Estimated by a model fitted to DFT

Task: estimate the surrogate r2SCAN+rVV10 result for Pt2Si(112) (I4/mmm) deposited on YScO3(100) (Pnma) (remark: this method failed a lab check: work of separation).
Answer: separation work 1.63 J m-2

Task: estimate the surrogate r2SCAN+rVV10 result for YMg(100) (Pm-3m) deposited on SrIn2O4(001) (Pnma) (remark: this method failed a lab check: work of separation).
Answer: separation work 2.61 J m-2